crystal; space group; method; average sound velocity [km/s]
tetragonal LiRh2B2Bi; I4/mmm; ML-r2SCAN; 2.73
orthorhombic Dy5Ru2Te2; Cmcm; ML-r2SCAN; 2.03
triclinic K2Zr3OF12; P-1; ML-r2SCAN; 3.12
SnTiWO6; P-62m; ML-r2SCAN+U; 3.12
tetragonal Ca3Mn9Sb7; P4/mmm; ML-r2SCAN; 2.36
hexagonal MgIr3Al2; P6_3/mmc; ML-r2SCAN; 3.02
orthorhombic Y5InTe4; Pccm; ML-r2SCAN+rVV10; 2.64
tetragonal SrCaCr2CuAgP2; P4/mmm; ML-r2SCAN; 2.82
tetragonal Y3Nb4Ge4; P4_2/m; ML-r2SCAN; 3.55
trigonal FrCs2F8; P3; ML-r2SCAN; 1.36
hexagonal Ba2NiCuP2; P-6m2; ML-r2SCAN; 2.90
monoclinic CsNO2; Cm; ML-r2SCAN; 1.45
BaY2WTe6; Pm; ML-r2SCAN; 1.80
monoclinic SiSnS4; P2_1; ML-r2SCAN+rVV10; 2.26
tetragonal Ca3Ru2Sb; P4/mmm; ML-r2SCAN; 2.58
tetragonal SrY5In4; P4/mmm; ML-r2SCAN; 2.26
rhombohedral V2W3O14; R-3m; ML-r2SCAN+U; 2.93
trigonal BaPt2O6; P-31m; ML-r2SCAN; 2.36
triclinic Cu4Ni2Sn3Bi9; P-1; ML-r2SCAN; 1.67
cubic SrScSi4; F-43m; ML-r2SCAN; 3.94
cubic Hf3TaC4; Pm-3m; ML-r2SCAN; 4.46
Eu2AlInO; P4/mmm; ML-r2SCAN; 2.64
Y3Pd4Ba4; Immm; ML-r2SCAN; 1.58
Ca2NbVN4; P2/m; ML-r2SCAN; 5.88